At the ML-DFT (r2SCAN) level, Zn<sub>2</sub>BiAsO<sub>6</sub> (P2<sub>1</sub>) shows a static dielectric constant of 16.1.
According to ML-r2SCAN+U and HSE06, NpNaK<sub>2</sub>Br<sub>6</sub> (P2<sub>1</sub>/c) has a static dielectric constant of 6.7.
According to ML-r2SCANh, CsPuSbO6 (C2/c) has a static dielectric constant of 9.3.
According to ML-DFT (r2SCAN), ScYSe<sub>3</sub> (Pnma) has a static dielectric constant of 21.7.
At the ML-DFT (r2SCAN) level, Ti<sub>3</sub>O<sub>3</sub>N<sub>2</sub> (Cm) shows a static dielectric constant of 39.2.
At the ML-DFT (r2SCAN) level, ZrAcSbO<sub>6</sub> (P-31c) shows a static dielectric constant of 15.8.
According to ML-DFT (r2SCAN), Sc<sub>4</sub>PdLi<sub>2</sub>Si<sub>8</sub>O<sub>24</sub> (P-1) has a static dielectric constant of 8.4.
At the ML-DFT (r2SCAN) level, UBeBaN<sub>3</sub> (P2<sub>1</sub>/m) shows a static dielectric constant of 22.9.
According to ML-r2SCAN+U and HSE06, FeCoP2O7 (C2) has a static dielectric constant of 10.9.
At the ML-DFT (r2SCAN) level, W<sub>2</sub>CaO<sub>7</sub> (P2<sub>1</sub>) shows a static dielectric constant of 8.9.
At the ML-r2SCAN and r2SCAN+rVV10 level, BeZn<sub>2</sub>HgTe<sub>4</sub> (I-42m) shows a static dielectric constant of 11.8.
At the ML-hybrid DFT (HSE06) level, SrPO<sub>3</sub>F (P2<sub>1</sub>/c) shows a static dielectric constant of 7.6.